Neural-network predictions for materials that may not exist

We ran ML-DFT (r2SCAN) on tetragonal BPrPt3 in P4mm and found that its ρ(300 K) is 7.7 micro-ohm cm.
We ran ML-PBEsol + SOC on monoclinic AgAs2Pd8 in Cm and found that its ρ(300 K) is 28.7 micro-ohm cm.
When cubic Mg8Mn5 in I-43m is calculated with ML-DFT (r2SCAN), the ρ(300 K) is 47 micro-ohm cm.
We ran ML-DFT (r2SCAN) on Zr5Si3Nb in P63/mcm and found that its ρ(300 K) is 59 micro-ohm cm.
We ran ML-DFT (r2SCAN) on Ti12Ga8Pt3W in F-43m and found that its ρ(300 K) is 218 micro-ohm cm.
When hexagonal BGa2Ir3Mo3 in P-62m is calculated with ML-DFT-PBEsol, the ρ(300 K) is 71 micro-ohm cm.
We ran ML-DFT (r2SCAN) on Y2In8Cu8Ge2Pt5 in P1 and found that its ρ(300 K) is 26.1 micro-ohm cm.
When monoclinic Hf2PSn in Pc is calculated with ML-DFT-PBEsol, the ρ(300 K) is 38.7 micro-ohm cm.
We ran ML-DFT (r2SCAN) on orthorhombic GeRuY in Pnma and found that its ρ(300 K) is 77 micro-ohm cm.
We ran ML-DFT (r2SCAN) on cubic CdLa in Pm-3m and found that its ρ(300 K) is 53 micro-ohm cm.
We ran ML-PBEsol + SOC on hexagonal InLaNi in P-62m and found that its ρ(300 K) is 93 micro-ohm cm.
We ran ML-DFT (r2SCAN) on hexagonal Ge3Rh5Y3Zn in P63/mmc and found that its ρ(300 K) is 50 micro-ohm cm.